orthorhombic Ta$_5$Ga$_2$Sn (space group Fmmm, orthorhombic) / ML-r2SCAN / ω$_p$ 2.99 eV
Fm-3m PbSe(100) on Pna21 ZnSiN2(100), fit 2 / ML-r²SCAN+rVV10 with HSE06 band edges / hole barrier from the film into the substrate 1.91 eV
ML PdS$_2$/Mg(0001) / ML-r²SCAN+rVV10 with HSE06 band edges (remark: this method failed a lab check) / Φ$_{Bn}$ 0.75 eV
tetragonal elemental tin (Sn) (space group I4$_1$/amd, tetragonal), dilute Ta solute / ML-r2SCAN / enthalpy of dissolution of the solute from its elemental form 2.21 eV
(10$\bar{1}$0) trigonal Ca$_4$(SH)(OH)$_7$ surface (space group P3m1, trigonal), from the bulk band edges / ML-HSE06 / VBM depth below vacuum 5.22 eV
KNbO3/KSbO3 on YInO3(001) / an ML model of a dielectric-dependent hybrid + spin-orbit coupling (remark: this method failed a lab check) / hole barrier from the first layer into the second layer 0.31 eV
(111) tetragonal Pt$_2$PS surface (space group P4/nmm, tetragonal) / ML-r2SCAN / surface formation energy 0.52 J/m^2
Al3Cd on amorphous HfSiO4 / ML-r2SCAN (remark: a learned potential made the glass; this method failed a lab check) / effective work function 3.88 eV